Estimated by a model fitted to DFT

Calculations on the Pm$\bar{3}$m NbRh$_3$(111)/R$\bar{3}$c AlF$_3$(0001) interface with estimated r2SCAN+rVV10 (remark: this method failed a lab check: work of separation) yield a work of separation of 1.12 J/m^2.
With estimated r2SCAN+rVV10, we obtain for Pm-3m TbHg(111) on I4/mmm Hf3Te2(001) a work of separation of 1.22 J/m^2.